At the ML-r2SCAN+U level, MnNa<sub>2</sub>P<sub>2</sub>O<sub>7</sub> (space group P-1, no. 2) shows a max. atomic-sphere spin moment m<sub>s</sub> of 4.26 μB. According to ML-r2SCAN, Ba2CdSnGe2Se2S4 (space group P-1) has a calculated density of 4.72 g/cc. According to ML-r2SCAN, Ti<sub>3</sub>Sr<sub>2</sub>O<sub>8</sub> (space group R-3m, no. 166) has a max. phonon frequency of 731 1/cm. At the ML-r2SCAN+rVV10 shifted to the HSE06 gap level, TlK<sub>2</sub>Cl<sub>3</sub> (space group Immm, no. 71) shows an absorption threshold for vertical transitions at α = 1 μm⁻¹ of 4.73 eV. According to ML-r2SCAN shifted to the HSE06 gap, KNbWO6 (space group P2/c) has a real part of the refractive index for E ∥ c at 589 nm of 2.13. According to ML-r2SCAN+rVV10, B<sub>8</sub>H<sub>9</sub>NiNO<sub>6</sub> (space group P-1, no. 2) has an estimated slope of the minimum direct gap vs. ln(V/V<sub>0</sub>) of 0.48 eV. At the ML-r2SCAN level, Na4Ta3Al2P3O20 (space group P-1) shows an estimated volume deformation potential of the band gap a<sub>V</sub> of -2.78 eV. According to ML-r2SCAN+rVV10, SbVAlSe<sub>4</sub> (space group P4/nnc, no. 126) has a formation energy E<sub>f</sub> calculated with spin–orbit coupling (SOC) of -0.69 eV per atom. According to ML-r2SCAN shifted to the HSE06 gap, TiTl<sub>2</sub>F<sub>6</sub> (space group P-3m1, no. 164) has a Δn at 589 nm of 0.0249. At the ML-r2SCAN+rVV10 level, Sb (0001) on Zr-terminated CaZrO<sub>3</sub> (010) shows an interface distance d<sub>int</sub> of 2.68 Å. At the ML-r2SCAN level, SrPt2Ge (space group Pnma) shows an elastic constant C<sub>33</sub> of 144 GPa. According to ML-r2SCAN, LaFeZnPt (space group Pmmm) has a 550 nm reflectance of 55.6 %. At the ML-r2SCAN+U level, GdVP<sub>2</sub>O<sub>8</sub> (space group C2, no. 5) (T/K = 300) shows a κ<sub>ph</sub> ∥ c of 3.27 W/(m·K). At the ML-r2SCAN+rVV10 level, the cubic InAs (111)A/cubic GaAs (110) interface shows a shortest nearest-neighbour distance across the interface of 2.45 Å. At the ML-r2SCAN level, Cu<sub>2</sub>AlY (space group P4/mmm, no. 123) shows a solar absorptance at zero transmittance of 39.3 %. According to ML-r2SCAN, Al<sub>2</sub>CuAgS<sub>4</sub> (space group Pc, no. 7) has a maximum ω<sub>LO</sub>(Γ) of 503 1/cm.